Machine-learning estimates, not calculations

* hexagonal lanthana, zirconium at the lanthanum position complexed with the vanadium interstitial: ML-predicted HSE06 (remark: shallow levels aren't counted) transition level below conduction band (-1/-2) 0.44 eV
* monoclinic ZrO2, single Li interstitial and substitutional In on the Zr site on neighbouring sites: ML-estimated HSE06 (remark: shallow levels aren't counted) energy of the +1/0 transition below the conduction band bottom 4.83 eV